Estimated by a model fitted to DFT

{"compound": "TaNi2(001) grown on Y2Si2O7(110)", "method": "ML-estimated r²SCAN+rVV10", "remark": "this method failed a lab check: work of separation", "interfacial work of separation [J m-2]": 1.37}
{"compound": "FeNi3(111) grown on hexagonal NbN(10-10)", "method": "ML-estimated r²SCAN+rVV10", "interfacial work of separation [J m-2]": 3.01}
{"compound": "YH2(110) grown on rhombohedral LaAlO3(10-14)", "method": "ML-estimated r²SCAN+rVV10", "remark": "this method failed a lab check: work of separation", "interfacial work of separation [J m-2]": 1.6}
{"compound": "Pnnm InS(101) on P63mc GaN(10-10)", "method": "ML-estimated r²SCAN+rVV10", "interfacial work of separation [J m-2]": 1.4}
{"compound": "R-3m Y2C(0001) on R-3c TeO3(01-12)", "method": "ML-estimated r²SCAN+rVV10", "remark": "this method failed a lab check: work of separation", "interfacial work of separation [J m-2]": 7.42}
{"compound": "Pm-3m HfRu(100) on P63/mmc Hf(10-11)", "method": "ML-estimated r²SCAN+rVV10", "interfacial work of separation [J m-2]": 5.69}
{"compound": "Ge(100) grown on CaSe(100)", "method": "ML-estimated r²SCAN+rVV10", "interfacial work of separation [J m-2]": 0.87}
{"compound": "P3121 IrGe4(10-10) on Pm-3m KMgF3(100)", "method": "ML-estimated r²SCAN+rVV10", "remark": "this method failed a lab check: work of separation", "interfacial work of separation [J m-2]": 0.34}